A fitted model's guesses for known or invented materials (not calculations).

ML-r2SCAN+rVV10 run on interface between gold(001) and lanthanum scandate (001) (remark: this method failed a lab check) finished: ideal work of separation = 1.00 J/m²
ML-r2SCAN+rVV10 run on Cd(0001) on Ta2C(0001) (anti-CdI2 structure) (remark: this method failed a lab check) finished: ideal work of separation = 2.85 J/m²
ML-r2SCAN+rVV10 run on Pb(001) on Si2N2O(010) (sinoite structure) (remark: this method failed a lab check) finished: ideal work of separation = 0.84 J/m²
ML-r2SCAN+rVV10 run on Fe(110) on PtSi(011) (MnP structure) (remark: this method failed a lab check) finished: ideal work of separation = 3.49 J/m²